Surrogate-model predictions for known or invented materials:

compound; space group; method; result
Cs2Pd4SnZn3; P-4m2; ML-r²SCAN; interband ε2 (0.75 eV) 34.2
cobalt zinc vanadium oxide (CoZnV4O12); #5; ML-r2SCAN+U shifted to the HSE06 gap; birefringence at long wavelengths 0.089